Machine-learning estimates, not calculations

film of WSi2(001) [I4/mmm] on AuSn4(001) [Ccce] by ML-predicted r2SCAN+rVV10 -> work of separation 1.5 J/m²
film of TlCl(110) [Pm-3m] on YTaO4(001) [P2/c] by ML-predicted r2SCAN+rVV10 -> work of separation 0.7 J/m²
R-3m PtCoO2(01-12) on P4/mmm FePt(001) by ML-predicted r2SCAN+rVV10 -> work of separation 3.6 J/m²
film of ZrMo2(100) [Fd-3m] on Nb(100) [Im-3m] by ML-predicted r2SCAN+rVV10 -> work of separation 5 J/m²